Estimated by a model fitted to DFT

{"compound": "P4/mbm Hf3Si2(110) on P4/nmm InBi(102)", "method": "estimated r²SCAN+rVV10", "work of separation [J/m²]": 2.43}
{"compound": "tetragonal BaSe3 (001) deposited on rhombohedral RbLaS2 (0001)", "method": "estimated r²SCAN+rVV10", "work of separation [J/m²]": 0.28}
{"compound": "Pm-3m ZrRu(110) on P63/mmc Ru(0001)", "method": "estimated r²SCAN+rVV10", "work of separation [J/m²]": 4.68}
{"compound": "cubic FeCo (110) deposited on cubic HoRh (111)", "method": "estimated r²SCAN+rVV10", "work of separation [J/m²]": 3.45}